These calculated values have been blurred a little, so none is exact.

Evaluating the metastable (0/-) CTL below the CBM for Hf on Si's site next to interstitial O in beta-Si3N4 (P63/m) with approximate HSE gives 3.44 eV.
For a nearest-neighbor La_{Zr}–Y_{Zr} pair in HfZrO₄ (Pc, ordered alloy), the metastable (0/-) CTL below the CBM at the approximate HSE level of theory is about 4.11 eV.
For a nearest-neighbor Si_{La}–Oᵢ pair in hexagonal La₂O₃, the approximate HSE metastable (+/0) CTL below the CBM is about 3.89 eV.
Approximate HSE | C on P's site next to Cd on In's site in zinc-blende InP (F-43m) (remark: C_P–Cd_In can rearrange into a lower defect) | metastable (+/0) CTL below the CBM | 1.5 eV
For a system consisting of a nearest-neighbor Ga_{Sn}–Na_{Sn} pair in α-SnO, the approximate HSE metastable (-/2-) CTL below the CBM is 0.39 eV.
For the metastable (3+/2+) CTL below the CBM for a nearest-neighbor F_{O}–N_{O} pair in ferroelectric orthorhombic HfO₂, the approximate HSE value is about 4.76 eV.
In this work, the metastable (+/0) CTL below the CBM for Ag on Zn's site next to a vacancy of S in zinc-blende ZnS (F-43m) at the approximate HSE level is 1.76 eV.
The short answer is that the approximate HSE metastable (-/2-) CTL below the CBM for N on O's site next to Y on Hf's site in HfZrO4 (Pc, an ordered alloy) is 3.86 eV.
At the approximate HSE level, the metastable (+/0) CTL below the CBM for Cl on O's site next to interstitial O in α-Al2O3 (R-3c) is about 3.95 eV.
